Predictions of a model fitted to DFT for known or invented materials (not simulated directly)

We ran ML-r²SCAN+rVV10 with HSE06 band edges on oxygen substituting for arsenic in Mg3As2 (P-3m1, no. 164) (remark: further charges may be stable) and found that its (0/+1) thermodynamic transition level above the valence band edge is 1.36 eV.
We ran ML-r²SCAN with HSE06 band edges on antisite aluminum on the strontium sublattice in Sr3AlP3 (Pnma, no. 62) (remark: further charges may be stable) and found that its (0/+1) thermodynamic transition level above the valence band edge is 1.45 eV.
When hydrogen substituting for tellurium in K2HgTe2 (Ibam, no. 72) is calculated with ML-HSE06 (remark: further charges may be stable), the (0/+1) thermodynamic transition level above the valence band edge is 1.06 eV.
When scandium substituting for copper in wurtz-stannite Cu2CdSiSe4 is calculated with ML-DD-RSH-CAM (remark: further charges may be stable), the (0/+1) thermodynamic transition level above the valence band edge is 1.86 eV.
When antisite carbon on the aluminum sublattice in Al5C3As (P63mc, no. 186) is calculated with ML-r²SCAN with HSE06 band edges (remark: further charges may be stable), the (0/+1) thermodynamic transition level above the valence band edge is 1.28 eV.
When fluorine substituting for selenium in MgSe (Fm-3m, no. 225) is calculated with ML-r²SCAN with HSE06 band edges (remark: further charges may be stable), the (0/+1) thermodynamic transition level above the valence band edge is 2.62 eV.
When palladium substituting for magnesium in MgCd7Te8 (F-43m, no. 216) is calculated with ML-r²SCAN+rVV10 with HSE06 band edges (remark: further charges may be stable), the (0/+1) thermodynamic transition level above the valence band edge is 0.15 eV.
When a palladium vacancy defect in Ba2PdO4 (P1, no. 1) is calculated with ML-HSE06 (remark: further charges may be stable), the (0/+1) thermodynamic transition level above the valence band edge is 0.64 eV.
We ran ML-r²SCAN with HSE06 band edges on erbium substituting for barium in BaV2O6 (Ccce, no. 68) (remark: further charges may be stable; 4f levels left out) and found that its (0/+1) thermodynamic transition level above the valence band edge is 2.84 eV.
When magnesium substituting for aluminum in InAlSb2 (I-42d, no. 122) is calculated with ML-r²SCAN with HSE06 band edges (remark: further charges may be stable), the (0/+1) thermodynamic transition level above the valence band edge is 0.01 eV.
When antisite sulfur on the rubidium sublattice in RbAg2SbS4 (P3221, no. 154) is calculated with ML-HSE06 (remark: further charges may be stable), the (0/+1) thermodynamic transition level above the valence band edge is 0.41 eV.
When nickel substituting for magnesium in MgBeS2 (I-42d, no. 122) is calculated with ML-r²SCAN with HSE06 band edges (remark: further charges may be stable), the (0/+1) thermodynamic transition level above the valence band edge is 0.64 eV.